Estimated by a model fitted to DFT

monoclinic ZrO2, Cu_i-Ni_i complex
functional: ML-HSE06
remark: shallow levels aren't counted
transition level above valence band (+5/+4): 0.5 eV

wurtzite GaN, Be_i-H_i pair
functional: surrogate HSE06
remark: shallow levels aren't counted
(+3/+1) level measured from the valence band maximum: 1.44 eV

monoclinic HfO2, complex of the Fe_Hf substitutional defect and one O atom in an interstitial position at nearest-neighbour separation
functional: ML-estimated HSE06
remark: shallow levels aren't counted
ε(+2/+1) referenced to the valence band edge: 0.59 eV

wurtzite AlN (P63mc), Al on N's site next to C on Al's site
functional: surrogate HSE06
remark: shallow levels aren't counted
ε(+3/+2) referenced to the valence band edge: 2.54 eV

4H-carborundum, pair made of a vanadium interstitial defect and Cl on the C site
functional: ML-predicted HSE06
remark: shallow levels aren't counted
E(0/+) - E_VBM: 2.31 eV

cubic Y2O3, Te substituting for O paired with an extra, interstitial Be atom
functional: estimated HSE06
remark: shallow levels aren't counted
location of ε(+4/+2) above the valence band edge: 1.09 eV

HfSiO4 (I41/amd), complex of Ga in place of one Hf atom and a vacant Si site
functional: ML-estimated HSE06
remark: shallow levels aren't counted
ε(0/-1) − E_V: 1.28 eV

silicon, nearest-neighbor pair of an extra, interstitial Fe atom and S substituting for Si
functional: ML-HSE06
remark: shallow levels aren't counted
location of ε(+1/0) above the valence band edge: 0.68 eV

α-Al2O3, C on Al's site next to S on O's site
functional: estimated HSE06
remark: shallow levels aren't counted
thermodynamic charge transition level (-1/-2) from the valence band: 6.13 eV